We used a machine-learned model to estimate what the named method would give for every value below; these are not calculations or measurements. Some random noise has been added.

Note on Au on Zn's site next to interstitial Cr in zinc-blende ZnSe (F-43m): binding energy of the complex (energy cost of separating the pair) for neutral pair from neutral constituents with surrogate hybrid DFT (HSE06) is 3.01 eV.
The entry for fluorine at an interstitial site in the interfacial region of NiGe/Ge(001) (remark: an idealized interface) records the surrogate DFT (r2SCAN) interfacial dopant segregation energy as -0.7 eV.
Checked the surrogate hybrid DFT (HSE06) association energy for neutral defects (> 0 is attractive) for a complex of a substitutional Y impurity at the Si site and a N vacancy in orthorhombic disilicon dinitride oxide (No. 36) and got about 3.4 eV.
Using surrogate hybrid DFT (HSE06), we find that the binding energy (positive if they attract) (between neutral defects) for Au on Si's site next to Se on Si's site in diamond cubic Si (Fd-3m) is 1.7 eV.
The surrogate DFT (r2SCAN) number for the segregation energy (negative when the best interface site is more stable than a site inside the semiconductor) of substitutional aluminum on the Si site at the buried interface of a-Hf2La2O7-covered Si(001) (remark: an idealized interface; a learned potential made the glass) is -0.9 eV.
